# Neural-network predictions for materials that may not exist (not simulated directly)

Crystal  Space group  Theory  Enthalpy of formation [eV/atom]
SrCa3Ce8P4N20  P-1  ML-r2SCAN  -1.4
Bi6TeO12  R-3  ML-r2SCAN+rVV10  -1.3
CaSi3Ge2MoW2  P4/mmm  ML-r2SCAN  -0.2
Pb2USe5  Pbcn  ML-HSE06+D3  -0.9
C12H18NiO4  P-1  ML-r2SCAN  -0.3
ZnGa3  I4/mmm  ML-r2SCAN  0.1
C14H16N2S  P-1  ML-r2SCAN  0.0
zircon-type YbAsO4  -  ML-HSE06  -2.3
Ac2OsO6  P21/c  ML-r2SCAN+rVV10  -2.7
MgTaN2  P63/mmc  ML-r2SCAN  -1.3
PtRh2Al8  Immm  ML-r2SCAN  -0.7
NdYOS2  P4/nmm  ML-vdW-DF3-opt2  -2.7